ScNbCl<sub>2</sub> (P6<sub>3</sub>/mmc, hexagonal) / ML-r2SCAN / shear modulus 22.7 GPa
a-SiO<sub>2</sub> with a Sr<sub>3</sub>Nb metal gate / ML-r2SCAN (remark: a learned potential made the glass; this method failed a lab check) / effective work function 2.89 eV
Pd<sub>3</sub>B in contact with Ga<sub>2</sub>AsSb (001) / ML-r2SCAN with HSE06 band edges (remark: this method failed a lab check) / electron barrier 0.20 eV
KUWO6 (Imma) / ML-r2SCAN+U / hole mass 14.9 m_e
BaVZn2In3Pt5 (P-6) / ML-r2SCAN / predicted band gap 0.00 eV
Ba<sub>3</sub>Hf<sub>6</sub>Mg<sub>6</sub>W<sub>5</sub>N<sub>24</sub> (P2<sub>1</sub>, monoclinic) / ML-r2SCAN (remark: without LO-TO splitting) / highest zone-center phonon 953 cm⁻¹
CuVO<sub>3</sub> (R-3, rhombohedral), hydrogen interstitial (H<sub>i</sub>) / ML-r2SCAN with HSE06 band edges (remark: further charges may be stable) / transition level above valence band (0/-1) 1.37 eV
HgSr<sub>3</sub>Se<sub>4</sub> (Pmn2<sub>1</sub>, orthorhombic), selenium-on-strontium antisite defect (SeSr) / ML-HSE06 (remark: further charges may be stable) / transition level above valence band (+1/0) 0.63 eV